Predictions of a model fitted to DFT for real and hypothetical materials

compound & space group & system & theory & remark & result \\
\hline
interface between Mg(0001) and MgSiN$_2$(100) & - & - & ML-r2SCAN+rVV10 & this method failed a lab check & ideal work of separation 1.60 J/m^2 \\
amorphous Ge$_{29}$Sb$_{10}$Te$_{61}$ & - & - & ML-r2SCAN+D3 & a learned potential made the glass & estimated band gap (tail states excluded) 0.92 eV \\
1L-SnS$_2$ in contact with TaSe$_2$ & - & - & ML-r2SCAN+rVV10 & - & unrelaxed W$_{sep}$ 0.24 J/m^2 \\
SrTi$_2$N$_2$S$_2$ & Immm & - & ML-r2SCAN meta-GGA & - & ΔH$_f$ -1.79 eV/atom \\
Ca$_2$ZnAsP & Cmc2$_1$ & neutral P-site vacancy, P-rich limit & ML-r2SCAN+rVV10 & - & formation enthalpy 3.70 eV \\
ZnO(WO$_4$) & Cc & - & ML-r2SCAN+U & - & electron band mass 4.2 m_0 \\
amorphous Ta$_{0.6}$Tb$_{0.4}$O$_{2.1}$ on a 4H-SiC substrate & - & - & ML-r2SCAN with hybrid band edges & a learned potential made the glass; this method failed a lab check; 4f levels left out & conduction band offset (insulator relative to the semiconductor) 0.31 eV \\
K$_4$Rb$_4$PuSbF$_{20}$ & P-3m1 & - & ML-r2SCAN meta-GGA & - & hole effective mass 30.6 m_0 \\
ScNi$_2$Ga in contact with Ge(001) & - & - & ML-r2SCAN meta-GGA & - & γ$_{int}$ 0.16 J/m^2 \\
Ti2PO4 & P1 & - & ML-r2SCAN+U & - & incompressibility 92 GPa \\
FeCoAs$_6$ & C2/m & - & ML-r2SCAN meta-GGA & - & plasma energy ħω_p 0.85 eV \\
RbHf2(AsO4)3 & R-3c & - & ML-r2SCAN meta-GGA & without LO-TO splitting & top zone-centre optical mode 1024 cm^-1 \\
NaMgInAs2 & P21/c & - & ML-r2SCAN meta-GGA & - & lattice contribution to the thermal conductivity at 300 K (directional average, single isotope per element, r2SCAN + BTE) 1.52 W m⁻¹ K⁻¹ \\
BaPd(010)/BaZrO$_3$(100) & - & - & ML-r2SCAN+rVV10 with HSE06 band edges & this method failed a lab check & φ$_{Bn}$ 0.42 eV \\
Dy(0001)/CuCrO$_2$(11-20) & - & - & ML-r2SCAN+rVV10 with HSE06 band edges & this method failed a lab check; 4f levels left out & φ$_{Bn}$ 1.37 eV \\
amorphous 78SiO$_2$-22Sc$_2$O$_3$ (mol%) & - & - & ML-r2SCAN meta-GGA & a learned potential made the glass & E$_{form}$ -3.15 eV/atom \\
Zr$_2$TiN$_3$(0 0 1) surface & I4/mmm & - & an ML model of the study of adsorption in HSE06+D4 (starting from r2SCAN+rVV10's structures) & - & S adsorption energy (HSE06+D4) -1.15 eV \\
Fr$_5$AgBi$_2$ & R-3m & Ni atom occupying a Fr lattice site & ML-r2SCAN with HSE06 band edges & further charges may be stable & acceptor ionization energy (0/−) 0.61 eV \\
interface between crystalline Ni$_3$BeN$_4$ and amorphous Al$_2$O$_3$ & - & - & ML-r2SCAN meta-GGA & a learned potential made the glass & rigid work of separation 1.45 J/m^2 \\
CrIr$_2$O$_6$ & Pnnm & - & ML-r2SCAN meta-GGA & without LO-TO splitting & top zone-centre optical mode 707 cm^-1 \\
Mo$_{74}$Ti$_{26}$ glass & - & - & ML-r2SCAN meta-GGA & a learned potential made the glass & E$_{form}$ 0.21 eV/atom \\
amorphous Al$_{0.73}$Y$_{0.21}$Si$_{0.06}$O$_{0.949}$N$_{0.388}$ & - & - & ML-r2SCAN meta-GGA & a learned potential made the glass & static dielectric constant 11.3 \\
In0.8125Ga0.1875As0.3125P0.6875/Hg0.5625Cd0.4375S0.5625Se0.4375 on InP(001) & - & - & ML-HSE06 with spin–orbit coupling & this method failed a lab check & valence band offset (first layer relative to the second layer) 0.27 eV \\
Ca$_7$Ru$_2$O$_{12}$(11-23) surface & R32 & - & ML-r2SCAN+U & - & surface formation energy 1.21 J/m^2 \\